Estimates from a network trained on simulations for known or invented materials.

With ML-r2SCAN, we obtain for the (021) facet of Ag₃Sc (Pmmn) a surface energy γ of 1.17 J/m^2.
With ML-HSE06 with spin–orbit coupling, we obtain for the InAs/HgₓMg₁₋ₓS (x = 0.25) heterojunction grown on AlAs₀.₀₆₂₅P₀.₉₃₇₅(001) (remark: this method failed a lab check) a conduction-band offset (Hg₀.₂₅Mg₀.₇₅S minus InAs) of 0.48 eV.
Calculations on the Ge/Zn₀.₇₅Mg₀.₂₅S₀.₅Se₀.₃₁₂₅Te₀.₁₈₇₅ heterojunction grown on Ge(110) with ML-HSE06 with spin–orbit coupling (remark: this method failed a lab check) yield a conduction-band offset (Zn₀.₇₅Mg₀.₂₅S₀.₅Se₀.₃₁₂₅Te₀.₁₈₇₅ minus Ge) of 0.15 eV.
Calculations on AlLa₄O₁₂Sc₃ (P-1) with ML-r2SCAN+U yield an effective hole mass of 2.62 mₑ.